Estimated by a model fitted to DFT

Q: What does ML-predicted r2SCAN+rVV10 give for the Se(10-10)/InAs(111)A interface?
A: The work of separation is 0.8 J m-2.

Task: estimate the ML-predicted r2SCAN+rVV10 result for the UO3(100)/PbZrO3(001) interface.
Answer: work of separation 1.3 J m-2

Q: What does ML-predicted r2SCAN+rVV10 give for the CrB-structured NbB(111)/Cu(001) interface (remark: this method has passed no lab check, and failed one on pairs that react)?
A: The work of separation is 3.4 J m-2.

Task: estimate the ML-predicted r2SCAN+rVV10 result for the Zr5Al3C(10-11)/TiAl(001) interface.
Answer: work of separation 3.7 J m-2

Q: What does ML-predicted r2SCAN+rVV10 give for the Ta5B6(111)/Pt(100) interface?
A: The work of separation is 5.1 J m-2.

Task: estimate the ML-predicted r2SCAN+rVV10 result for the TiO(20-1)/MnPt(001) interface.
Answer: work of separation 2.9 J m-2

Q: What does ML-predicted r2SCAN+rVV10 give for the fluorite-structured CdF2(111)/Co(0001) interface (remark: this method failed a lab check: a work of adhesion's change between two substrates)?
A: The work of separation is 0.8 J m-2.

Task: estimate the ML-predicted r2SCAN+rVV10 result for the Mo2C(010)/In(101) interface.
Answer: work of separation 2.6 J m-2